These notes report only estimates from a machine-learned model of what the named methods would give, not calculations or measurements. Some random noise has been added.

The predicted defect-defect binding energy for the 1NN complex of the Ru_i defect with C occupying one Te site in zinc-blende ZnTe (remark: all defects neutral), using ML-estimated HSE06, is about 3.20 eV.
For a defect pair in CeO2 with Na substituting for Ce next to interstitial Ag (remark: all defects neutral), the ML-estimated HSE06 defect-defect binding energy is 3.2 eV.
With ML-estimated r2SCAN, the segregation energy (best interface site versus semiconductor bulk, negative values favour pile-up) for Ga on the Ge sublattice placed at the Ta-on-Ge(001) interface (remark: an idealized interface) is -0.4 eV.
Based on ML-estimated HSE06, the total complex binding energy (summed formation energies of the neutral constituents minus that of the neutral cluster) for the vacancy-dopant cluster Al2Si2V in germanium is estimated at 0.98 eV.
Using ML-estimated HSE06, we find that the incremental interstitial binding energy for the complex formed when the Ru interstitial joins a single CV defect in germanium (remark: all defects neutral) is about 4.5 eV.
Modelling a vacancy decorated with one Ga and one Be on adjacent substitutional sites in germanium with ML-estimated HSE06, one finds that the total binding energy (fully separated minus clustered, neutral charge states throughout) is 1.0 eV.
With the ML-estimated HSE06 functional, the defect-defect binding energy for the nearest-neighbour configuration of a single Cu atom replacing Ge and Ga occupying one Ge site in SiGe (remark: all defects neutral) works out to 0.2 eV.
Q: What is the ML-estimated r2SCAN work of separation (relaxed, with the impurity staying on whichever surface gives the lower energy) for the Ir(001)/Ni2Si(210) (Co2Si structure) interface after the addition of an amount of F equivalent to 0.25 ML (remark: not checked against measurements)? A: about 2.4 J/m².
The short answer is that the ML-estimated r2SCAN interfacial dopant segregation energy for Zn at a site normally held by Si in the interfacial region of Nb2Se/Si(001) (remark: an idealized interface) is -2.25 eV.
ML-estimated HSE06 puts the pair binding energy for SiGe (F-43m) with Br on the Ge sublattice sitting right next to the Bi_Ge substitutional defect (remark: all defects neutral) at 1.2 eV.
For the relaxed work of separation (impurity left on the energetically preferred surface) of the Cu(111)/MoO2(-101) (tugarinovite structure) interface with F at an areal density of 4.9 nm^-2 (remark: this method has passed no lab check, and failed one on pairs that react), ML-estimated r2SCAN+rVV10 yields 1.7 J/m².
Using ML-estimated r2SCAN, we find that the interfacial dopant segregation energy for the CoSi2/Ge(001) heterointerface hosting substitutional Ga on the Ge site (remark: an idealized interface) is -0.4 eV.
The interface segregation energy (lowest-energy interface site minus semiconductor bulk site) obtained with ML-estimated r2SCAN for the Bi_Si substitutional defect sitting between the Cu film and the Si(111) surface (remark: an idealized interface) is about -0.5 eV.
The value we adopt for the ML-estimated HSE06 binding energy (drop in energy from two distant neutral defects to one neutral pair) of one Mo atom in place of a host Cd atom and one Pd atom in place of a host Cd atom side by side in CdTe is 0.6 eV.
In the ML-estimated HSE06 description of the Co_i defect as a nearest neighbour of Mg occupying one C site in diamond, the defect-pair binding energy (all species neutral, positive for attraction) is about 7.96 eV.
ML-estimated HSE06 predicts the association energy (energy released on pairing, with all species neutral) for one Nb atom in an interstitial position in the first coordination shell of the Be_La substitutional defect in LaAlO3 (R-3c) to be 8.7 eV.
